Machine-learning estimates, not calculations

We ran surrogate r2SCAN+rVV10 on TiB2(0001) (P6/mmm)/ZrRu(111) (Pm-3m) and found that its ideal work of separation is 5.9 J/m².

When BiInO3(100) (Pna2_1)/BeTe(100) (F-43m) is calculated with surrogate r2SCAN+rVV10, the ideal work of separation is 1.65 J/m².

When ZrTe(10-11) (P-6m2)/Nb3Sn(110) (Pm-3n) is calculated with surrogate r2SCAN+rVV10, the ideal work of separation is 3.11 J/m².

We ran surrogate r2SCAN+rVV10 on Rh(111) (Fm-3m)/CuInSe2(101) (I-42d) (remark: this method failed a lab check: work of separation) and found that its ideal work of separation is 2.08 J/m².

We ran surrogate r2SCAN+rVV10 on KTbS2(10-14) (R-3m)/ZnGeAs2(110) (I-42d) and found that its ideal work of separation is 0.45 J/m².

When InPO4(010) (Cmcm)/CaO(100) (Fm-3m) is calculated with surrogate r2SCAN+rVV10, the ideal work of separation is 0.72 J/m².

When NbRu(110) (P4/mmm)/Pt2Si3(0001) (P6_3/mmc) is calculated with surrogate r2SCAN+rVV10, the ideal work of separation is 4.05 J/m².

We ran surrogate r2SCAN+rVV10 on VB(010) (Cmcm)/GdSb(100) (Fm-3m) and found that its ideal work of separation is 2.7 J/m².

We ran surrogate r2SCAN+rVV10 on Hf(10-10) (P6_3/mmc)/Ta3B2(100) (P4/mbm) and found that its ideal work of separation is 4.56 J/m².

We ran surrogate r2SCAN+rVV10 on Pm-3m ScPd3(110) on Immm CsO(011) (remark: this method failed a lab check: work of separation) and found that its ideal work of separation is 0.61 J/m².

We ran surrogate r2SCAN+rVV10 on ThRh3(111) (Pm-3m)/Si(111) (Fd-3m) (remark: this method failed a lab check: work of separation) and found that its ideal work of separation is 3.64 J/m².

When a film of Sr(111) on Al-terminated Ti3AlC2(0001) (312 MAX type) is calculated with surrogate r2SCAN+rVV10 (remark: this method has passed no lab check, and failed one on pairs that react), the ideal work of separation is 1.6 J/m².

When LuIr2(111) (Fd-3m)/TiW(100) (Fd-3m) [bcc (100)] is calculated with surrogate r2SCAN+rVV10, the ideal work of separation is 5.06 J/m².

We ran surrogate r2SCAN+rVV10 on P63/mmc Pt2Si3(0001) on P63/mmc AlTi4N3(0001) and found that its ideal work of separation is 4.5 J/m².

We ran surrogate r2SCAN+rVV10 on K2O(110) (Fm-3m)/PrScO3(100) (Pnma) and found that its ideal work of separation is 1.01 J/m².

When a film of Ag(111) on SrSnO3(001) (orthorhombic perovskite type) is calculated with surrogate r2SCAN+rVV10 (remark: this method failed a lab check: a work of adhesion's change between two substrates), the ideal work of separation is 1.05 J/m².

We ran surrogate r2SCAN+rVV10 on Zn3Mo2O9(10-2) (P2_1/m)/CaSO4(010) (Cmcm) and found that its ideal work of separation is 0.47 J/m².

We ran surrogate r2SCAN+rVV10 on ZrSi2(021) (Cmcm)/DyCl3(001) (Cmcm) (remark: this method failed a lab check: work of separation) and found that its ideal work of separation is 0.34 J/m².

We ran surrogate r2SCAN+rVV10 on P63/mmc Ti3AlC2(0001) on Im-3m Nb(111) and found that its ideal work of separation is 3.74 J/m².

When YbPd(110) (Pm-3m)/BaS3(001) (P-42_1m) is calculated with surrogate r2SCAN+rVV10 (remark: this method failed a lab check: work of separation), the ideal work of separation is 2.56 J/m².

We ran surrogate r2SCAN+rVV10 on Mo3Ge(111) (Pm-3n)/InS(101) (Pnnm) (remark: this method failed a lab check: work of separation) and found that its ideal work of separation is 2.46 J/m².

We ran surrogate r2SCAN+rVV10 on Pm-3m CoAl(110) on Pm-3m ScPd3(110) and found that its ideal work of separation is 3.94 J/m².

We ran surrogate r2SCAN+rVV10 on CdBr2(0001) (P6_3mc)/SrY2O4(100) (Pnma) and found that its ideal work of separation is 0.31 J/m².

When TiAl(110) (P4/mmm)/CdSnAs2(100) (I-42d) is calculated with surrogate r2SCAN+rVV10 (remark: this method failed a lab check: work of separation), the ideal work of separation is 1.7 J/m².